Estimated by a model fitted to DFT

| Compound | Method | W<sub>sep</sub> [J m⁻²] |
|---|---|---|
| hexagonal Sr (0001) on orthorhombic TiGe<sub>2</sub> (010) | surrogate r2SCAN+rVV10 | 1.68 |
| hexagonal Tm (10-11) on α-Pt<sub>2</sub>Si (101) | surrogate r2SCAN+rVV10 | 4.06 |
| P63/mmc Re(10-10) on Ccce AuSn4(010) | surrogate r2SCAN+rVV10 | 2.67 |
| orthorhombic Rh<sub>2</sub>S<sub>3</sub> (100) on cubic ZnGa<sub>2</sub>O<sub>4</sub> (100) | surrogate r2SCAN+rVV10 | 1.44 |